Estimates from a network trained on simulations for real and hypothetical materials

Crystal, Symmetry, Case, Functional, Remark, Result
amorphous HfWTaZrOx (Hf:W:Ta:Zr = 45:26:22:7), -, -, ML-r2SCAN+rVV10, a learned potential made the glass, per-atom formation energy -3.08 eV atom⁻¹
orthorhombic SrCaIrGeSi2, Fmmm, (010) face, ML-r2SCAN, -, surface energy per unit area 1.06 J m-2